Compound & Theory & Interfacial energy γ [J/m^2] \\
\hline
ZrIr3/c-BN(110) interface & ML-DFT-r2SCAN & 3.61 \\
LaPt5/Si(111) interface & ML-DFT-r2SCAN & -0.90 \\
Hf5Ge3 on ZnS(110) & ML-DFT-r2SCAN & 0.09 \\
V on AlGaAs2(001) & ML-DFT-r2SCAN & 0.43 \\
TaRu/InAs(001) interface & ML-DFT-r2SCAN & 0.53 \\
PtGa2/Si(001) interface, with segregated P & ML-DFT-r2SCAN & 0.70 \\
ZrNi/4H-SiC(000-1) interface & ML-DFT-r2SCAN & 1.26 \\
Cd/AlAs(110) interface & ML-DFT-r2SCAN & 0.73 \\
NiP/AlAs(001) interface & ML-DFT-r2SCAN & 1.21 \\
VRh on InGaAs2(001) & ML-DFT-r2SCAN & 0.51 \\
Y/BAs(001) interface & ML-DFT-r2SCAN & -2.08 \\
PdGa/ZnO(0001) interface & ML-DFT-r2SCAN & 1.28 \\